# Predictions of a model fitted to DFT for known or invented materials (not first-principles results)

With ML-r2SCAN+U, we obtain for Cr2NiGaO6 (R3) an energy separation to the next valence band of the same spin of 0.01 eV.
Calculations on Li₂VCO₇P (Pmm2) with ML-r2SCAN+U+rVV10 yield an energy separation to the next valence band of the same spin of 0.02 eV.
Calculations on FeTlLi₂O₄ (P2/m) with ML-r2SCAN+U yield an energy separation to the next valence band of the same spin of 0.10 eV.
Calculations on RuScNOF₆ (Imm2) with ML-r²SCAN yield an energy separation to the next valence band of the same spin of 0.01 eV.